Approximate values from a learned model for real and hypothetical materials (not calculations):

* orthorhombic CsN$_3$H$_8$ (space group C222$_1$): ML-DFT (r2SCAN) high-frequency dielectric constant ε$_∞$ (r2SCAN) 2.61
* rhombohedral sodium aluminate (space group R$\bar{3}$m): ML-DFT (r2SCAN) optical dielectric constant 2.82
* cubic scandium molybdate (space group Ia$\bar{3}$d): ML-DFT (r2SCAN) high-frequency dielectric constant ε$_∞$ (r2SCAN) 3.38
* trigonal Ga$_2$CaGe$_2$O$_8$ (space group P$\bar{3}$): ML-hybrid DFT (HSE06) optical dielectric constant 2.79
* monoclinic CrBa$_2$S$_4$ (space group P2$_1$/m): ML-hybrid DFT (HSE06) optical dielectric constant 5.28
* tetragonal ordered Mg$_{0.25}$Hg$_{0.75}$Te (space group I$\bar{4}$2m): ML-DFT (r2SCAN) high-frequency dielectric constant ε$_∞$ (r2SCAN) 10.5
* monoclinic Sr$_2$O$_2$H$_2$IBr (space group Cm): ML-hybrid DFT (HSE06) optical dielectric constant 3.08
* orthorhombic MgTeO$_4$ (space group Pca2$_1$): ML-DFT (r2SCAN) optical dielectric constant 3.74
* rhombohedral beryllium aluminate (space group R$\bar{3}$): ML-DFT (r2SCAN) optical dielectric constant 2.69
* trigonal GeSi$_8$C$_9$ (space group P3m1): ML-DFT (r2SCAN) high-frequency dielectric constant ε$_∞$ (r2SCAN) 6.73
* tetragonal YLiOSe (space group P4/nmm): ML-HSE06, on the structure from r2SCANh electronic contribution to the relative permittivity at the HSE06 level 4.88
* monoclinic magnesium gallium selenide (space group P2/m): ML-DFT (r2SCAN) high-frequency dielectric constant ε$_∞$ (r2SCAN) 6.24
* RbAlO2 (space group I-42d): ML-DFT (r2SCAN) high-frequency dielectric constant ε$_∞$ (r2SCAN) 2.70
* tetragonal AlNaSi$_2$As$_4$ (space group I$\bar{4}$): ML-DFT (r2SCAN) high-frequency dielectric constant ε$_∞$ (r2SCAN) 9.7
* rhombohedral calcium nitride hydride (space group R$\bar{3}$m): ML-DFT (r2SCAN) optical dielectric constant 4.85
* rhombohedral Ti$_3$MgLa$_2$Ba$_2$O$_{12}$ (space group R$\bar{3}$m): ML-r2SCAN0 optical dielectric constant 4.67
* monoclinic S3 Sr1 Te1 (space group P2₁/m): ML-DFT (r2SCAN) high-frequency dielectric constant ε$_∞$ (r2SCAN) 7.99
* tetragonal GaCuGeS$_4$ (space group I$\bar{4}$): ML-hybrid DFT (HSE06) optical dielectric constant 6.01
* InSiC6 (space group Cmce): ML-DFT (r2SCAN) optical dielectric constant 7.26
* triclinic KSr₂Al₄BiF₂₂ (space group #1): ML-hybrid DFT (HSE06) optical dielectric constant 2.06
* triclinic Y$_2$Ca$_2$O$_5$ (space group P$\bar{1}$): ML-hybrid DFT (HSE06) optical dielectric constant 3.42
* Zn3TeS2 (space group Pn-3m): ML-HSEsol optical dielectric constant 5.93
* tetragonal ZnCa$_3$ON$_2$ (space group P4/mmm): ML-hybrid DFT (HSE06) optical dielectric constant 4.69
* monoclinic Cr$_4$SmLa$_3$O$_{12}$ (space group Pm): ML-hybrid DFT (HSE06) optical dielectric constant 4.87